These calculated values have been blurred a little, so none is exact

When the Al_Hf-Ti_Hf pair in HfO2 (Pca21) is calculated with approximate HSE06 (remark: Al_Hf–Ti_Hf(-8) may not be converged; some electrons of Al_Hf–Ti_Hf(-8) may be the host's own), the location of ε(-3/-8) above the valence band edge is 5.63 eV.